Among its properties, Al2SeO2 has an ML-estimated ε_0 of 7.0.
"SrAgPO4","ML-estimated static dielectric constant","15.1"